# Learned estimates of DFT results for possibly hypothetical materials (not calculations)

solid solution of rhenium in copper at a temperature of 900 K by ML-DFT-r2SCAN → free energy of grain boundary segregation -0.26 eV
Ir in Fm-3m, single phosphorus impurity atom by ML-DFT-r2SCAN → ΔH_sol (elemental solute reference) 1.24 eV
junction between Si0.71875Ge0.28125 and Si0.96875Sn0.03125, (001) orientation, at the in-plane lattice constant of Si by ML-HSE06 with spin–orbit coupling (remark: this method failed a lab check) → CBO (Si0.96875Sn0.03125 relative to Si0.71875Ge0.28125) -0.10 eV
Re(10-10)/1L-PdSe2 contact by ML-r2SCAN+rVV10 → ideal work of separation (unrelaxed) 5.24 J m-2
Cd0.75Mg0.25S0.4375Se0.5625/Zn0.5625Mg0.4375Se0.3125Te0.6875 on ZnTe(001) by ML-HSE06 with spin–orbit coupling (remark: this method failed a lab check) → CBO (Zn0.5625Mg0.4375Se0.3125Te0.6875 relative to Cd0.75Mg0.25S0.4375Se0.5625) 0.92 eV
amorphous (Al2O3)0.286(MgO)0.486(Ta2O5)0.143(SiO2)0.086 by ML-DFT-HSE06 (remark: a learned potential made the glass) → predicted band gap E_g including band-tail states 5.16 eV
RaCa5O6 in C2/m, (111) surface, from the bulk band edges by ML-DFT-HSE06 → E_vac − E_VBM 4.21 eV
junction between Al0.5Ga0.5As and AlAs0.6875P0.3125, (001) orientation, at the in-plane lattice constant of GaAs by ML-HSE06 with spin–orbit coupling (remark: this method failed a lab check) → CBO (AlAs0.6875P0.3125 relative to Al0.5Ga0.5As) -0.42 eV
crystalline Zr3MoN4 on amorphous HfO2 with 2 O/nm² between them by ML-DFT-r2SCAN (remark: a learned potential made the glass; this method failed a lab check) → effective metal work function 4.04 eV
AlCo3Te2Pb in Fm-3m by ML-DFT-HSE06 → predicted energy band gap 0.00 eV
Nb2Co2AlBi in I-42d, Al vacancy, in the growth that favours it most by ML-r2SCAN with HSE06 band edges (remark: further charges may be stable) → ΔH_f (E_F = E_VBM + E_g/2) 3.88 eV
ZrNi3 on CdSe(000-1) by ML-DFT-r2SCAN → γ_int 0.50 J m-2
amorphous Sn0.7Zn0.13Ge0.12B0.05O1.845 by ML-r2SCAN with HSE06's shift (remark: a learned potential made the glass; this method failed a lab check) → predicted optical band gap (Tauc) 2.40 eV
AuSr4S3 in Pmmm by ML-r2SCAN+rVV10 → Drude plasma frequency 2.24 eV
Gd4Ba3O9 in R3 by ML-DFT-HSE06 → predicted energy band gap 4.69 eV
YPS4 in I41/acd, Mg on Y's site, in the growth that favours it most by ML-r2SCAN+rVV10 with HSE06 band edges (remark: further charges may be stable) → ΔH_f (E_F = E_VBM + E_g/2) 0.59 eV
monolayer MoTe2 on NiSi2(111) by ML-r2SCAN+rVV10 → ideal work of separation (unrelaxed) 0.44 J m-2
Yb3Ge5/GaN(000-1) by ML-DFT-r2SCAN → γ_int 1.50 J m-2
Au2K16I5Cl9 in P2/c by ML-r2SCAN+rVV10 → effective mass (holes) 4.8 m_0
ZrMgO3 in R3c, interstitial hydrogen by an ML model of the study of a defect (r2SCAN, against HSE06's band edges, with one trapped carrier's self-interaction removed) (remark: further charges may be stable) → defect formation energy at mid-gap under the most favorable growth conditions 0.94 eV
CsAsO(SO4)2 in P21/c by ML-DFT-r2SCAN → predicted energy band gap 4.48 eV
WC(10-10)/WSe2(0001) interface by ML-r2SCAN+rVV10 (remark: this method failed a lab check) → work per unit area to separate the interface into two free surfaces 0.42 J m-2
Tl(0001)/1L-HfS2 contact by ML-r2SCAN+rVV10 with HSE06 band edges (remark: this method failed a lab check) → Schottky barrier height for electrons 0.23 eV
Ca3Ga2O6 in I4/mmm by ML-DFT-HSE06 → predicted energy band gap 3.12 eV